Surrogate-model predictions

| Formula | Functional | Remark | Work of separation (WoS) [J/m²] |
|---|---|---|---|
| R-3c IrF₃(10-14) on top of P-4m2 AlInP₂(100) [zincblende (110)] | ML-estimated r²SCAN+rVV10 | - | 2.9 |
| Cmcm CaAg(010) on top of Cmc2₁ Al₄CO₄(010) | ML-estimated r²SCAN+rVV10 | this method failed a lab check: work of separation | 0.9 |